# Properties predicted by machine learning for materials that may not exist

ML-r2SCAN+rVV10 gives bilayer Mg3Ge2I5(IH)4 (group 185) (remark: this method failed a lab check) a W_sep of 0.205 J/m².

ML-r2SCAN+rVV10 predicts that 2L-CaSeO₃ (remark: this method failed a lab check) has a W_sep of 0.311 J/m².

ML-r2SCAN+rVV10 predicts that 2L-Ta₂O₅ (remark: this method failed a lab check) has a W_sep of 0.434 J/m².

ML-r2SCAN+rVV10 gives bilayer I2S3 (remark: this method failed a lab check) a W_sep of 0.244 J/m².